# ML estimates for materials that may not exist (not first-principles results)

Within ML-r²SCAN, amorphous La62Al25S13 oxide (remark: a learned potential made the glass) is found to have a predicted gap with tail states of 4.12 eV.
Within ML-r²SCAN, amorphous S89Y11 oxynitride with 17% N (remark: a learned potential made the glass) is found to have a predicted gap with tail states of 3.39 eV.
amorphous Si72Y17Al11 oxide was studied in ML-HSE06 (remark: a learned potential made the glass), where its predicted gap with tail states equals 5.91 eV.
amorphous Y19.4Si14.2Al5.9O48.3N12.1 was studied in ML-HSE06 (remark: a learned potential made the glass), where its predicted gap with tail states equals 4.48 eV.
Within ML-r²SCAN, amorphous Ta-doped TeO2 (24 cation % Ta) (remark: a learned potential made the glass) is found to have a predicted gap with tail states of 2.52 eV.
Within ML-HSE06, amorphous Ta-Y-La-Si-O (cation ratio Ta:Y:La:Si = 30:28:26:16) (remark: a learned potential made the glass) is found to have a predicted gap with tail states of 5.18 eV.
Within ML-r²SCAN+D3, amorphous Si11Ge13Ga44Se32 (remark: a learned potential made the glass) is found to have a predicted gap without tail states of 1.65 eV.
amorphous Ge21Ga5S49Te25 was studied in ML-HSE06 (remark: a learned potential made the glass), where its predicted gap without tail states equals 2.01 eV.
Within ML-HSE06, amorphous silicon-tellurium (12 at.% Si and 88 at.% Te) (remark: a learned potential made the glass) is found to have a predicted gap without tail states of 1.30 eV.
amorphous arsenic-antimony-sulfur (6 at.% As, 9 at.% Sb and 85 at.% S) was studied in ML-r²SCAN+D3 (remark: a learned potential made the glass), where its predicted gap without tail states equals 1.95 eV.
amorphous Ti20.2Si17.2O37.5N25 was studied in ML-HSE06 (remark: a learned potential made the glass), where its predicted gap with tail states equals 2.84 eV.
amorphous Si26.4La9.3O59.9N4.5 was studied in ML-HSE06 (remark: a learned potential made the glass), where its predicted gap with tail states equals 5.08 eV.
Within ML-HSE06, amorphous germanium-silicon-arsenic (41 at.% Ge, 22 at.% Si and 37 at.% As) (remark: a learned potential made the glass) is found to have a predicted gap without tail states of 1.73 eV.
Within ML-r²SCAN, amorphous Si85Sr15 oxynitride with 36% N (remark: a learned potential made the glass) is found to have a predicted gap with tail states of 3.42 eV.
amorphous Mg-Al-Ti-O (cation ratio Mg:Al:Ti = 48:41:11) was studied in ML-r²SCAN (remark: a learned potential made the glass), where its predicted gap with tail states equals 3.44 eV.
amorphous Sb62La38 oxide was studied in ML-HSE06 (remark: a learned potential made the glass), where its predicted gap with tail states equals 4.08 eV.
Within ML-HSE06, amorphous Sc/Y-doped GeO2 (10 cation % Sc and 8 cation % Y) (remark: a learned potential made the glass) is found to have a predicted gap with tail states of 4.72 eV.
Within ML-r²SCAN+D3, amorphous germanium-arsenic-antimony (23 at.% Ge, 18 at.% As and 59 at.% Sb) (remark: a learned potential made the glass) is found to have a predicted gap without tail states of 1.06 eV.
amorphous Ta25.3Si6.7Sc1.7O40.4N25.9 was studied in ML-HSE06 (remark: a learned potential made the glass), where its predicted gap with tail states equals 3.21 eV.
Within ML-r²SCAN+D3, amorphous Ge24Te76 (remark: a learned potential made the glass) is found to have a predicted gap without tail states of 0.92 eV.
Within ML-HSE06, amorphous Ta-Mg-Si-O (cation ratio Ta:Mg:Si = 49:26:25) (remark: a learned potential made the glass) is found to have a predicted gap with tail states of 4.93 eV.
Within ML-r²SCAN, amorphous Si17.9Y15.3Ti4.1O53.9N8.8 (remark: a learned potential made the glass) is found to have a predicted gap with tail states of 2.77 eV.
Within ML-r²SCAN+D3, amorphous gallium-germanium-tellurium-selenium (7 at.% Ga, 43 at.% Ge, 15 at.% Te and 35 at.% Se) (remark: a learned potential made the glass) is found to have a predicted gap without tail states of 1.31 eV.
amorphous As27Ge32S11Te30 was studied in ML-HSE06 (remark: a learned potential made the glass), where its predicted gap without tail states equals 1.45 eV.
Within ML-r²SCAN, amorphous Si29.4Al7.7Ti1.5O36.8N24.5 (remark: a learned potential made the glass) is found to have a predicted gap with tail states of 2.32 eV.
amorphous silicon-arsenic-antimony-tellurium-sulfur (22 at.% Si, 7 at.% As, 10 at.% Sb, 46 at.% Te and 15 at.% S) was studied in ML-HSE06 (remark: a learned potential made the glass), where its predicted gap without tail states equals 1.85 eV.
Within ML-HSE06, amorphous Si-Al-La-O (cation ratio Si:Al:La = 63:20:17) (remark: a learned potential made the glass) is found to have a predicted gap with tail states of 5.71 eV.
Within ML-HSE06, amorphous arsenic-selenium-sulfur (38 at.% As, 50 at.% Se and 12 at.% S) (remark: a learned potential made the glass) is found to have a predicted gap without tail states of 2.25 eV.
Within ML-HSE06, amorphous silicon-arsenic-selenium-sulfur (10 at.% Si, 38 at.% As, 35 at.% Se and 17 at.% S) (remark: a learned potential made the glass) is found to have a predicted gap without tail states of 2.41 eV.
Within ML-HSE06, amorphous Si89Ti11 oxynitride with 35% N (remark: a learned potential made the glass) is found to have a predicted gap with tail states of 3.11 eV.
Within ML-r²SCAN, amorphous Si-Y-La-O (cation ratio Si:Y:La = 45:34:21) (remark: a learned potential made the glass) is found to have a predicted gap with tail states of 4.54 eV.
amorphous Ge10Sb4Te54Se32 was studied in ML-HSE06 (remark: a learned potential made the glass), where its predicted gap without tail states equals 1.45 eV.